Task: estimate the ML-DFT (r2SCAN) result for SrNi2Rh (space group P63/mmc).
Answer: interband ε2 (1 eV) 30.6

Task: estimate the ML-DFT (r2SCAN) result for Ti2Ni2Cu (space group P4/mbm).
Answer: interband ε2 (1 eV) 34.8

Q: What does ML-DFT (r2SCAN) give for Ta3Cr8Al (space group P3m1)?
A: The interband ε2 (1 eV) is 49.6.

Task: estimate the ML-DFT (r2SCAN) result for Sc4CTeS2 (space group P2/m).
Answer: interband ε2 (1 eV) 11.1